Estimates for ideal, clean interfaces

ML-estimated r2SCAN+rVV10 gives Pm-3m TmMg(100) on C2/m Pt3Si(10-1) a work of separation of 4.33 J/m2.
ML-estimated r2SCAN+rVV10 gives a film of CuPd(110) on Mo2C(111) (ζ-Fe2N structure) (remark: this method has passed no lab check, and failed one on pairs that react) a work of separation of 3.53 J/m2.
ML-estimated r2SCAN+rVV10 predicts that orthorhombic ZrSi(010) deposited on cubic MgSe(100) (remark: this method failed a lab check: work of separation) has a work of separation of 1.06 J/m2.
ML-estimated r2SCAN+rVV10 gives face-centered cubic Pb(111) deposited on trigonal Zr5Te6(10-10) a work of separation of 0.82 J/m2.
ML-estimated r2SCAN+rVV10 predicts that hexagonal Co(0001) deposited on hexagonal InN(0001)A (remark: this method failed a lab check: work of separation) has a work of separation of 2.9 J/m2.
ML-estimated r2SCAN+rVV10 gives P4/mmm CuAu(110) on Cmcm ScGe(010) a work of separation of 2.29 J/m2.
ML-estimated r2SCAN+rVV10 predicts that rhombohedral Zr3O(10-11) deposited on cubic MgAl2O4(100) (remark: this method failed a lab check: work of separation) has a work of separation of 2.67 J/m2.
ML-estimated r2SCAN+rVV10 predicts that hexagonal NbN(10-10) deposited on cubic CaSe(100) (remark: this method failed a lab check: work of separation) has a work of separation of 0.64 J/m2.
ML-estimated r2SCAN+rVV10 gives Cu(111) on Ti-ended Ti5Si3(0001) (Mn5Si3 structure) (remark: this method has passed no lab check, and failed one on pairs that react) a work of separation of 2.93 J/m2.
ML-estimated r2SCAN+rVV10 gives cubic TiW(110) [bcc (110)] deposited on orthorhombic KO(010) (remark: this method failed a lab check: work of separation) a work of separation of 0.86 J/m2.
ML-estimated r2SCAN+rVV10 gives rhombohedral Pd20Te7(11-20) deposited on cubic BaF2(111) (remark: this method failed a lab check: work of separation) a work of separation of 0.41 J/m2.
ML-estimated r2SCAN+rVV10 gives hexagonal Ta4AlC3(0001) deposited on cubic ZrRh3(111) a work of separation of 5.2 J/m2.